# Learned estimates of DFT results for known or invented materials (not calculations)

With ML-r2SCAN+rVV10, we obtain for amorphous tungsten strontium oxide (Sr/(W+Sr) = 0.32) (remark: a learned potential made the glass) a dens. of 5.64 g/cm^3. Calculations on amorphous Ag-Te-Se (28 at.% Te and 27 at.% Se, balance Ag) with ML-r2SCAN+rVV10 (remark: a learned potential made the glass) yield a dens. of 7.08 g/cm^3.